# Estimates from a network trained on simulations for possibly hypothetical materials

Ag with Mg in solid solution (450 K) / ML-r²SCAN / segregation free energy at grain boundaries (ΔF<sub>seg</sub>) -0.15 eV
W(110) on GeO2(110) (rutile structure) / ML-r2SCAN+rVV10 with HSE06 band edges / electron barrier height 0.77 eV